Estimates for ideal, clean interfaces

{"compound": "P63/mmc Pt2B(0001) on P4/nmm BiOF(001)", "method": "estimated r²SCAN+rVV10", "remark": "this method failed a lab check: work of separation", "work of separation [J/m²]": 0.76}
{"compound": "barium (110) on a nickel monosilicide (111) substrate", "method": "estimated r²SCAN+rVV10", "remark": "this method has passed no lab check, and failed one on pairs that react", "work of separation [J/m²]": 2.11}
{"compound": "film of tetragonal pentamolybdenum trisilicide (100) on tetragonal molybdenum disilicide (001)", "method": "estimated r²SCAN+rVV10", "work of separation [J/m²]": 4.02}
{"compound": "film of monoclinic yttrium niobate (010) on tetragonal magnesium fluoride (100)", "method": "estimated r²SCAN+rVV10", "work of separation [J/m²]": 1.1}
{"compound": "gold (001) on a Si-terminated pentamolybdenum trisilicide (110) substrate", "method": "estimated r²SCAN+rVV10", "remark": "this method has passed no lab check, and failed one on pairs that react", "work of separation [J/m²]": 2.38}
{"compound": "R32 Ni3S2(01-12) on Fm-3m ScSe(100)", "method": "estimated r²SCAN+rVV10", "work of separation [J/m²]": 1.82}
{"compound": "film of B2 TiRe (111) on orthorhombic Sr2Sn (100)", "method": "estimated r²SCAN+rVV10", "remark": "this method failed a lab check: work of separation", "work of separation [J/m²]": 1.96}
{"compound": "film of hexagonal tungsten mononitride (10-10) on cubic calcium sulfide (100)", "method": "estimated r²SCAN+rVV10", "remark": "this method failed a lab check: work of separation", "work of separation [J/m²]": 0.49}